Machine-learning estimates, not calculations

ML-predicted DFT-HSE06 predicts that the complex formed by F incorporated on the O sublattice and interstitial Mn in monoclinic HfO2 has a binding energy of the complex for (F_O-Mn_i)[4+] formed from F_O[+] + Mn_i[3+] (positive means attraction) of -0.61 eV.